Estimated by a model fitted to DFT

ferroelectric orthorhombic HfO2, Mo_Hf-Sc_Hf pair
functional: estimated HSE
remark: shallow levels aren't counted
(+1/+2) CTL above the VBM: 0.4 eV

rhombohedral LaAlO3 in R-3c, Ba on La's site next to Sr on La's site
functional: estimated HSE
binding energy of the complex (neutral defects, energy released on pairing): 0.41 eV

InGaZnO4 in P2/m, monoclinic, Zr_Ga-F_i pair, ordered arrangement of the alloy atoms
functional: surrogate HSE
binding energy of the complex (neutral defects, energy released on pairing): 2.89 eV

anatase TiO2 in I41/amd, tetragonal, Mo hopping between interstitial positions, charge state +3
functional: ML-predicted r²SCAN
migration barrier: 1.48 eV